formula; functional; remark; formation energy [eV/atom]
amorphous Sc0.43Al0.29Si0.28OxNy (N/(N+O) = 0.21); ML-r2SCAN meta-GGA; a learned potential made the glass; -2.86
amorphous As15Sb22Ge13Se32S18; ML-r²SCAN+D3; a learned potential made the glass; -0.12
amorphous Y2O3/Al2O3/SrO-doped SiO2 (3.7 mol% Y2O3, 3.2 mol% Al2O3 and 3.2 mol% SrO); ML-r2SCAN meta-GGA; a learned potential made the glass; -3.00
amorphous Si83Al11Y6 oxide; ML-r2SCAN meta-GGA; a learned potential made the glass; -2.98
amorphous Se44Ge37As19; ML-r²SCAN+D3; a learned potential made the glass; -0.08
amorphous Si57Ta37Y6 oxide; ML-r2SCAN meta-GGA; a learned potential made the glass; -2.98
amorphous MgO-Al2O3-Ta2O5-SiO2 (23.2 mol% Al2O3, 10.6 mol% SiO2 and 9.3 mol% Ta2O5, balance MgO); ML-r2SCAN meta-GGA; a learned potential made the glass; -3.00
amorphous S52As21Se10Sb9Si8; ML-r²SCAN+D3; a learned potential made the glass; -0.21
amorphous Ge18Sb9Se45S28; ML-r²SCAN+D3; a learned potential made the glass; -0.15
amorphous MgO-SiO2-Ta2O5 (29.3 mol% SiO2 and 8.7 mol% Ta2O5, balance MgO); ML-r2SCAN meta-GGA; a learned potential made the glass; -2.94
amorphous Ge18S8Se74; ML-r²SCAN+D3; a learned potential made the glass; -0.07
amorphous Ge42Se32As13S13; ML-r²SCAN+D3; a learned potential made the glass; -0.09